monolayer Bi2Te3 on Ir(100) by ML-r2SCAN+rVV10 with HSE06 band edges (remark: this method failed a lab check) -> electron barrier -0.50 eV
Al(110)/1L-SnO contact by ML-r2SCAN+rVV10 with HSE06 band edges (remark: this method failed a lab check) -> electron barrier 1.63 eV
WSi2(110)/1L-ZrS3 contact by ML-r2SCAN+rVV10 with HSE06 band edges (remark: this method failed a lab check) -> electron barrier 0.10 eV
graphite/1L-SnSe2 contact by ML-r2SCAN+rVV10 with HSE06 band edges (remark: this method failed a lab check) -> electron barrier 0.19 eV
monolayer MoSSe (S side down) on TaN(100) by ML-r2SCAN+rVV10 with HSE06 band edges (remark: this method failed a lab check) -> electron barrier 0.42 eV
VS2/1L-GaSe contact by ML-r2SCAN+rVV10 with HSE06 band edges (remark: this method failed a lab check) -> electron barrier 2.08 eV
monolayer SnO on Ni(100) by ML-r2SCAN+rVV10 with HSE06 band edges (remark: this method failed a lab check) -> electron barrier 1.87 eV
Al(110)/1L-WSSe (Se side down) contact by ML-r2SCAN+rVV10 with HSE06 band edges (remark: this method failed a lab check) -> electron barrier 0.69 eV
Ti(0001)/1L-MoSSe (S side down) contact by ML-r2SCAN+rVV10 with HSE06 band edges (remark: this method failed a lab check) -> electron barrier 0.80 eV
monolayer PdS2 on IrO2(110) by ML-r2SCAN+rVV10 with HSE06 band edges (remark: this method failed a lab check) -> electron barrier 1.14 eV
Ta2Se/1L-GaS contact by ML-r2SCAN+rVV10 with HSE06 band edges (remark: this method failed a lab check) -> electron barrier 0.37 eV
CoSi2(111)/1L-GeSe contact by ML-r2SCAN+rVV10 with HSE06 band edges (remark: this method failed a lab check) -> electron barrier 1.16 eV